Machine-learning estimates, not calculations

[ML-estimated r2SCAN+rVV10] cubic SnF₃(100) covered by cubic ScAl₃(100) (remark: this method failed a lab check: work of separation): work per unit area to separate the interface into two free surfaces = 1.4 J m⁻²
[ML-estimated r2SCAN+rVV10] Pm-3m Fe4N(111) on P63mc BeO(0001)B (remark: this method failed a lab check: work of separation): work per unit area to separate the interface into two free surfaces = 2.9 J m⁻²
[ML-estimated r2SCAN+rVV10] hexagonal Mg(0001) covered by tetragonal Zr₃Te(110): work per unit area to separate the interface into two free surfaces = 2.3 J m⁻²
[ML-estimated r2SCAN+rVV10] D03 Fe₃Si(111) covered by hexagonal Zr₅Al₃C(0001): work per unit area to separate the interface into two free surfaces = 3.8 J m⁻²
[ML-estimated r2SCAN+rVV10] cubic Mo₃Si(111) covered by cubic Ir(111): work per unit area to separate the interface into two free surfaces = 5.3 J m⁻²
[ML-estimated r2SCAN+rVV10] thortveitite-type In₂Si₂O₇(110) covered by hexagonal LaZn₅(0001) (remark: this method failed a lab check: work of separation): work per unit area to separate the interface into two free surfaces = 1.8 J m⁻²
[ML-estimated r2SCAN+rVV10] cubic LaTe(100) covered by orthorhombic Cu₂GeTe₃(010): work per unit area to separate the interface into two free surfaces = 1 J m⁻²
[ML-estimated r2SCAN+rVV10] cubic TlBr(100) covered by ferroelectric orthorhombic HfO₂(100): work per unit area to separate the interface into two free surfaces = 0.2 J m⁻²
[ML-estimated r2SCAN+rVV10] hexagonal Be(0001) covered by L12 VRh₃(111): work per unit area to separate the interface into two free surfaces = 4.6 J m⁻²
[ML-estimated r2SCAN+rVV10] tetragonal TiSb₂(110) covered by tetragonal PdHg(110): work per unit area to separate the interface into two free surfaces = 1.8 J m⁻²
[ML-estimated r2SCAN+rVV10] hexagonal TiB₂(0001) covered by B20 PdGa(111): work per unit area to separate the interface into two free surfaces = 4.3 J m⁻²
[ML-estimated r2SCAN+rVV10] P63/mmc NiSb(0001) on Pnnm OsP2(001) (remark: this method failed a lab check: work of separation): work per unit area to separate the interface into two free surfaces = 3.1 J m⁻²